{"formula": "melt-quenched amorphous SiZnTeOx (Si:Zn:Te = 78:17:5)", "xc": "ML-r2SCAN with HSE06's shift", "remark": "a learned potential made the glass; this method failed a lab check", "estimated Tauc gap [eV]": 5.12}
{"formula": "melt-quenched amorphous Si-B-O-N (cation ratio Si:B = 76:24, N/(N+O) = 0.69)", "xc": "ML-r2SCAN with HSE06's shift", "remark": "a learned potential made the glass; this method failed a lab check", "estimated Tauc gap [eV]": 4.70}
{"formula": "melt-quenched amorphous AlBaPOx (Al:Ba:P = 81:11:8)", "xc": "ML-r2SCAN with HSE06's shift", "remark": "a learned potential made the glass; this method failed a lab check", "estimated Tauc gap [eV]": 5.93}
{"formula": "melt-quenched amorphous Si-Ba-Zr-O-N (cation ratio Si:Ba:Zr = 76:19:5, N/(N+O) = 0.08)", "xc": "ML-r2SCAN with HSE06's shift", "remark": "a learned potential made the glass; this method failed a lab check", "estimated Tauc gap [eV]": 5.46}
{"formula": "melt-quenched amorphous Ge–Sb–Se (35 at.% Ge, 9 at.% Sb and 56 at.% Se)", "xc": "ML-r2SCAN with HSE06's shift", "remark": "a learned potential made the glass; this method failed a lab check", "estimated Tauc gap [eV]": 1.16}
{"formula": "amorphous Zn43Te45Se12", "xc": "ML-r2SCAN with HSE06's shift", "remark": "a learned potential made the glass; this method failed a lab check", "estimated Tauc gap [eV]": 1.46}
{"formula": "amorphous Nb53Zr40Lu7 oxide", "xc": "ML-r2SCAN with HSE06's shift", "remark": "a learned potential made the glass; this method failed a lab check", "estimated Tauc gap [eV]": 4.31}
{"formula": "melt-quenched amorphous W–Ge–S (8 at.% W, 69 at.% Ge and 23 at.% S)", "xc": "ML-r2SCAN with HSE06's shift", "remark": "a learned potential made the glass; this method failed a lab check", "estimated Tauc gap [eV]": 0.62}
{"formula": "melt-quenched amorphous Ta₀.₆₆Sr₀.₁₈Pb₀.₁₆Ox", "xc": "ML-r2SCAN with HSE06's shift", "remark": "a learned potential made the glass; this method failed a lab check", "estimated Tauc gap [eV]": 4.44}
{"formula": "melt-quenched amorphous Ge–Te–Se–S (16 at.% Ge, 18 at.% Te, 18 at.% Se and 48 at.% S)", "xc": "ML-r2SCAN with HSE06's shift", "remark": "a learned potential made the glass; this method failed a lab check", "estimated Tauc gap [eV]": 1.45}
{"formula": "melt-quenched amorphous Si–Se (51 at.% Si and 49 at.% Se)", "xc": "ML-r2SCAN with HSE06's shift", "remark": "a learned potential made the glass; this method failed a lab check", "estimated Tauc gap [eV]": 1.88}
{"formula": "amorphous Si61La35Fe4 oxide", "xc": "ML-r2SCAN with HSE06's shift", "remark": "a learned potential made the glass; this method failed a lab check", "estimated Tauc gap [eV]": 5.93}